As2 S6 Zn2 (R3̄) | ML-r²SCAN and r²SCAN+rVV10 | static εr: 14.3
O5 Ta1 V1 (P4/n) | ML-r2SCAN | static εr: 23.5
BaSn2CaSe4 (P2/m) | ML-r²SCAN and r²SCAN+rVV10 | static εr: 58.5
Sr3Fe2N4 (Pnna) | ML-r²SCAN and HSE06 | static εr: 17.5